Machine-learning estimates for known or invented materials (not calculations):

With ML-r2SCAN+rVV10, we obtain for C6H12PN3S (space group R3m) an average electron effective mass of 2.0 m₀.

Calculations on a V(Ir)⁰ center in Na4AlIr2 (space group P63/mmc) (Ir-rich growth conditions) with ML-r²SCAN yield a ΔE_f of 0.8 eV.

Calculations on Ag(111)/monolayer WSi2N4 with ML-r2SCAN+rVV10 with HSE06 band edges (remark: this method failed a lab check) yield an electron Schottky barrier of 0.7 eV.

Calculations on Si(110) covered by MgAu with ML-r2SCAN with HSE06 band edges (remark: this method failed a lab check) yield an electron Schottky barrier of 0.7 eV.

With ML-HSE06 + SOC, we obtain for the Sn0.0625Ge0.9375/Cd0.6875Mg0.3125S0.625Se0.375 interface grown on In0.1875Al0.8125As0.1875Sb0.8125(001) (remark: this method failed a lab check) a valence band offset (first layer relative to the second layer) of 1.9 eV.

With ML-GGA-PBEsol, we obtain for BaMg5Pt2 (space group Immm) a B_0 of 50 GPa.

With ML-HSE, we obtain for Ra3(AsO4)2 (space group R-3m) a ΔH_f of -2.3 eV/atom.

Calculations on NaGdO2(001) surface (space group I41/amd) with ML-r²SCAN yield an ionization potential of 4.1 eV.

With ML-r2SCAN+rVV10, we obtain for Rb3I2Cl (space group P-3m1) a hole mass of 3 m₀.

With ML-r2SCAN+U, we obtain for K4CoF6 (space group Cmcm) a ΔH_f of -2.8 eV/atom.

With ML-r²SCAN, we obtain for CaY2Se4 (space group Pnma) (calculated at 300 K) a lattice thermal conductivity κ_pure of isotopically pure material of 2.1 W/mK.

Calculations on amorphous Sb56Si11Te25Y8 with ML-r2SCAN+rVV10 (remark: a learned potential made the glass) yield a ρ of 5.6 g/cm^3.